Estimates for ideal, clean interfaces

hexagonal BaAgSb(0001)/monoclinic MgV<sub>2</sub>O<sub>6</sub>(001) interface | ML-r²SCAN+rVV10 | work of separation: 0.5 J/m²
I4/mcm Mo5Si3(101) on Pm-3m YbIn(111) | ML-r²SCAN+rVV10 | work of separation: 2.8 J/m²
Fd-3m LuRh2(111) on P63mc BeO(10-10) | ML-r²SCAN+rVV10 (remark: this method failed a lab check: work of separation) | work of separation: 1.8 J/m²
tetragonal InGaAs<sub>2</sub>(100) [zincblende (110)]/hexagonal CdS(11-20) interface | ML-r²SCAN+rVV10 | work of separation: 0.6 J/m²
cubic Sc<sub>3</sub>InN(110)/cuprite Cu<sub>2</sub>O(110) interface | ML-r²SCAN+rVV10 (remark: this method failed a lab check: work of separation) | work of separation: 3.9 J/m²
hexagonal Hf<sub>3</sub>Al<sub>3</sub>C<sub>5</sub>(0001)/TiSi<sub>2</sub>(010) [Fddd] interface | ML-r²SCAN+rVV10 | work of separation: 2.5 J/m²
hexagonal Ti(10-11)/hexagonal WC(11-20) interface | ML-r²SCAN+rVV10 | work of separation: 6.4 J/m²
Fd-3m YNi2(110) on P63mc MgTe(11-20) | ML-r²SCAN+rVV10 (remark: this method failed a lab check: work of separation) | work of separation: 1.4 J/m²
tetragonal Ba<sub>2</sub>OTe(001)/vacancy-ordered double perovskite Cs<sub>2</sub>ZrCl<sub>6</sub>(100) interface | ML-r²SCAN+rVV10 | work of separation: 0.2 J/m²
Fdd2 Sr3P4(010) on P-3m1 La2O3(01-11) | ML-r²SCAN+rVV10 | work of separation: 0.8 J/m²
β-WP<sub>2</sub>(010)/orthorhombic MgGeN<sub>2</sub>(100) interface | ML-r²SCAN+rVV10 (remark: this method failed a lab check: work of separation) | work of separation: 2.4 J/m²
Fm-3m YP(100) on Im-3m W(100) | ML-r²SCAN+rVV10 | work of separation: 2.8 J/m²
tetragonal Mo<sub>5</sub>Si<sub>3</sub>(101)/L12 HfIr<sub>3</sub>(111) interface | ML-r²SCAN+rVV10 | work of separation: 5.2 J/m²
hexagonal Zn(0001)/orthorhombic RbO(011) interface | ML-r²SCAN+rVV10 (remark: this method failed a lab check: work of separation) | work of separation: 0.4 J/m²
Fm-3m TbAs(100) on P6/mmm YCo5(10-10) | ML-r²SCAN+rVV10 | work of separation: 2.5 J/m²
orthorhombic V<sub>6</sub>Si<sub>5</sub>(011)/L10 NbIr(100) interface | ML-r²SCAN+rVV10 | work of separation: 4.6 J/m²
Fm-3m RbBr(110) on Pnnm FeAs2(010) | ML-r²SCAN+rVV10 | work of separation: 0.2 J/m²
antifluorite Rh<sub>2</sub>P(100)/tetragonal CoSn<sub>2</sub>(110) interface | ML-r²SCAN+rVV10 | work of separation: 3.3 J/m²
hexagonal AlN(10-10)/cubic BeS(100) interface | ML-r²SCAN+rVV10 | work of separation: 2 J/m²
cubic ZrMo<sub>2</sub>(100)/cubic KBr(100) interface | ML-r²SCAN+rVV10 (remark: this method failed a lab check: work of separation) | work of separation: 0.7 J/m²
rhombohedral MoB<sub>2</sub>(10-14)/hexagonal Ta<sub>3</sub>AlC<sub>2</sub>(0001) interface | ML-r²SCAN+rVV10 | work of separation: 5.1 J/m²
rhombohedral B<sub>13</sub>C<sub>2</sub>(0001)/monoclinic Pd<sub>7</sub>Se<sub>2</sub>(100) interface | ML-r²SCAN+rVV10 | work of separation: 3.6 J/m²
CsCl-type LiTl(110)/L10 NbIr(110) interface | ML-r²SCAN+rVV10 | work of separation: 2.4 J/m²
cubic Ni<sub>3</sub>Ge(111)/cubic DyH<sub>2</sub>(111) interface | ML-r²SCAN+rVV10 | work of separation: 2.4 J/m²
fcc Al(111)/hexagonal CuS(0001) interface | ML-r²SCAN+rVV10 | work of separation: 1.6 J/m²
tetragonal MoO<sub>2</sub>(101)/tetragonal ZnF<sub>2</sub>(101) interface | ML-r²SCAN+rVV10 (remark: this method failed a lab check: work of separation) | work of separation: 2.5 J/m²
I4mm BaSrTi2O6(110) [perovskite (100)] on Fm-3m LiF(100) | ML-r²SCAN+rVV10 | work of separation: 1.3 J/m²
rhombohedral B<sub>13</sub>C<sub>2</sub>(01-12)/cubic ScAl<sub>3</sub>(111) interface | ML-r²SCAN+rVV10 | work of separation: 3.7 J/m²
P-3m1 Sb2Te(0001) on F-43m ZnS(110) | ML-r²SCAN+rVV10 (remark: this method failed a lab check: work of separation) | work of separation: 0.3 J/m²
Pm-3n Nb3Pt(110) on P-6m2 MoC(11-20) | ML-r²SCAN+rVV10 | work of separation: 4.8 J/m²
Y<sub>2</sub>SiO<sub>5</sub>(001) (X2 oxyorthosilicate structure) covered by Ca(111) | ML-r²SCAN+rVV10 (remark: this method failed a lab check: a work of adhesion's change between two substrates) | work of separation: 1.1 J/m²
cubic BAs(111)A/CaFe2O4-type SrIn<sub>2</sub>O<sub>4</sub>(100) interface | ML-r²SCAN+rVV10 | work of separation: 3 J/m²